# Machine-learning estimates for materials that may not exist (not first-principles results)

- monolayer phosphorene on Bi(0001): ML-r2SCAN+rVV10 W$_{ad}$ (unrelaxed) 0.36 J m-2
- Si$_{0.96}$Al$_{0.04}$O$_{1.591}$N$_{0.259}$ glass: ML-r²SCAN (remark: a learned potential made the glass) per-atom formation energy -2.60 eV per atom